{"compound": "NbCoAl", "space_group": "Cmcm", "method": "ML-DFT (r2SCAN)", "estimated electronic band gap [eV]": 0.00}
{"compound": "Sr2Co(AsO4)2", "space_group": "P-1", "system": "at 300 kelvin", "method": "ML-r2SCAN+U", "isotopically pure lattice thermal conductivity [W m⁻¹ K⁻¹]": 1.88}
{"compound": "W5RhPd4", "space_group": "P4/mmm", "method": "ML-DFT (r2SCAN)", "plasma energy [eV]": 5.79}
{"compound": "AgHg2AlTe4", "space_group": "P-1", "method": "ML-DFT (r2SCAN)", "electronic dielectric permittivity εel (r2SCAN meta-GGA)": 10.3}
{"compound": "Cu3PbV4O14", "space_group": "P-1", "method": "ML-hybrid DFT (HSE06)", "estimated electronic band gap [eV]": 3.18}
{"compound": "Sr2AgGaF8(112) surface", "space_group": "P-1", "method": "ML-DFT (r2SCAN)", "E_vac − E_VBM [eV]": 6.23}
{"compound": "B2 HoRh(110) on a rhombohedral NaInSe2(10-14) substrate", "method": "ML-r2SCAN+rVV10 with HSE06 band edges", "remark": "this method failed a lab check; 4f levels left out", "electron Schottky barrier [eV]": -0.15}
{"compound": "amorphous SiSeS (atomic ratio Si:Se:S = 12:39:49)", "method": "ML-DFT (r2SCAN)", "remark": "a learned potential made the glass", "total dielectric constant (electronic + ionic)": 5.61}
{"compound": "ordered BaGa1.5Al2.5", "space_group": "P-4m2", "method": "ML-DFT (r2SCAN)", "shear modulus G [GPa]": 38.3}
{"compound": "aluminum metaphosphate", "space_group": "P2_1/c", "system": "at 300 kelvin", "method": "ML-DFT (r2SCAN)", "isotopically pure lattice thermal conductivity [W m⁻¹ K⁻¹]": 2.87}
{"compound": "amorphous Fe51Co20B11Si18", "method": "ML-DFT (r2SCAN)", "remark": "a learned potential made the glass", "mass density ρm [g cm⁻³]": 7.10}
{"compound": "Pd4Cu3Zn2", "space_group": "Pbcm", "method": "ML-DFT (r2SCAN)", "estimated electronic band gap [eV]": 0.00}
{"compound": "LaRuC2", "space_group": "Pm", "method": "ML-hybrid DFT (HSE06)", "estimated electronic band gap [eV]": 0.00}
{"compound": "MgPt3Al2(0001) surface", "space_group": "P-3m1", "method": "an ML model of the study of adsorption in HSE06+D4 (starting from r2SCAN's structures)", "HSE06-D4 adsorption energy of OH [eV]": -0.53}
{"compound": "TlCu2Br3", "space_group": "Cmcm", "method": "ML-r2SCAN+rVV10", "bulk elastic modulus [GPa]": 24.6}
{"compound": "LiRh3O6(100) surface", "space_group": "Pnma", "method": "ML-RPBE", "RPBE adsorption energy of O [eV]": 2.26}